# Learned estimates of DFT results for known or invented materials

* HfIr7 [Fm-3m, No. 225], (110) surface plane: ML-GGA-PBEsol workfunction 4.81 eV